Neural-network predictions for real and hypothetical materials.

According to ML-GW (G0W0@r2SCAN), trigonal SiDyO₂N in P3̄, No. 147 (remark: 4f levels left out) has an estimated electronic band gap of 6.39 eV.